Surrogate-model predictions

| compound | theory | remark | work of separation [J/m2] |
|---|---|---|---|
| R-3m RbSmO2(10-14) on R-3c LaAlO3(10-14) | surrogate r²SCAN+rVV10 | - | 1 |
| copper antimony disulfide (100)/dysprosium oxytelluride (102) junction | surrogate r²SCAN+rVV10 | - | 0.8 |
| magnesium bromide (0001)/BaMg2P2 (0001) junction | surrogate r²SCAN+rVV10 | - | 0.3 |
| cesium (110)/tin dioxide (110) junction | surrogate r²SCAN+rVV10 | this method failed a lab check: work of separation | 1.3 |
| hafnium dihydride (112)/tetragonal zirconia (001) junction | surrogate r²SCAN+rVV10 | this method failed a lab check: work of separation | 1.9 |
| strontium sulfide (100)/RbPrSe2 (10-11) junction | surrogate r²SCAN+rVV10 | - | 0.3 |
| palladium (001) bonded to molybdenum monoboride (112) (α-MoB type) | surrogate r²SCAN+rVV10 | this method has passed no lab check, and failed one on pairs that react | 4.1 |
| Ti3Ge (101)/trititanium aluminide (0001) junction | surrogate r²SCAN+rVV10 | - | 3.8 |
| indium monotelluride (110)/ScNiSb (110) junction | surrogate r²SCAN+rVV10 | this method failed a lab check: work of separation | 1.9 |
| NiMnSb (110)/copper dialuminide (110) junction | surrogate r²SCAN+rVV10 | - | 2.2 |
| copper gallium diselenide (110)/aluminum antimonide (110) junction | surrogate r²SCAN+rVV10 | - | 0.5 |
| cobalt monosilicide (100)/tetragonal yttrium disilicide (001) junction | surrogate r²SCAN+rVV10 | - | 2.6 |